{"formula": "Ta₃Mo₂Si₂N₈", "sg": "P6₃/mmc, no. 194", "xc": "ML-DFT-r2SCAN", "largest atomic moment [μB]": 0.162}